Rough figures, taken from calculations and perturbed at random.

In this work, the complex binding energy (neutral defects, isolated defects minus complex) for a Ti substitutional on Si complexed with a P substitutional on Si in β-N4Si3 at the approximate DFT-HSE06 level is 1.7 eV.
The approximate DFT-HSE06 prediction for the E(0/+1) - E_VBM of interstitial C next to interstitial C in C (Fd-3m) is 0.6 eV.
The approximate r2SCAN with hybrid band edges result for the electron injection barrier of amorphous Si0.7Hf0.3O2 on Ga2AsP (remark: a learned potential made the glass; this method failed its lab check) is 2.8 eV.
Checked the approximate DFT-HSE06 complex binding energy (Fermi energy at mid-gap, isolated defects minus complex) for Si on In's site next to interstitial H in bixbyite In2O3 (Ia-3) and got about 0.5 eV.
Using approximate dielectric-dependent hybrid with spin–orbit coupling, we find that the conduction-band edge of YLuO3 above that of Sr0.5Pb0.5TiO3 for the SrxPb1−xTiO3 (x = 0.5)–YLuO3 heterointerface, coherently strained to (001)-oriented KTaO3 (remark: this method failed a lab check: barrier for electrons) is about 3.2 eV.
Approximate DFT-HSE06 ΔE_m ([0 1 0] direction) for Mg migration by the interstitial mechanism in InGaZnO4 (P2/m, ordered crystalline, charge +2): 1.02 eV.
Q: What is the approximate DFT-r2SCAN conduction-band edge of Al0.5Ga0.5As above that of GaAs for the interface of Al0.5Ga0.5As grown on (001) GaAs? A: about 0.22 eV.
Evaluating the grain boundary segregation free energy for Bi-doped Ag at 500 K with approximate DFT-r2SCAN gives about -0.38 eV.
Result for a substitutional Bi impurity (As or P site) at the In0.5Ga0.5As/InP(001) interface (sheet concentration of 1.43×10¹⁴ atoms/cm²), approximate DFT-HSE06 level, change in band lineup (In0.5Ga0.5As minus InP): about 0.0 eV.
For P63/mmc Ta2GaC(0001) on P42/mnm CoF2(101) (remark: this method failed a lab check: a barrier's change between two metals on one substrate), the approximate r2SCAN+rVV10 with HSE06 band edges n-SBH is 3.3 eV.
Approximate DFT-HSE06 predicts the complex binding energy (neutral defects, isolated defects minus complex) for N on O's site next to Sr on Hf's site in HfZrO4 (Pc, an ordered alloy) to be about 2.54 eV.
Method: approximate DFT-r2SCAN; property: energy of the highest saddle point for an impurity jump; structure: O-vacancy-assisted migration of O-site C in tetragonal O3SrTi (I4/mcm, No. 140, charge state 0); value: 2.6 eV.
Based on approximate r2SCAN+rVV10 with HSE06 band edges, the valence-band edge of BiOCl above that of SnO for a SnO/BiOCl heterobilayer (remark: this method failed a lab check: barrier for holes) is estimated at -2.1 eV.
The approximate DFT-r2SCAN number for the segregation energy relative to bulk silicon of Li_i at the Ge/Si(110) heterointerface (sheet concentration of 0.8×10¹⁴ atoms/cm²) is about -0.12 eV.
Based on approximate DFT-r2SCAN, the E_mig for 3D diffusion for Ti migration by the vacancy mechanism in Nb (Im-3m, bcc, on Nb's site, paired with a vacancy of Nb) is estimated at about 0.35 eV.
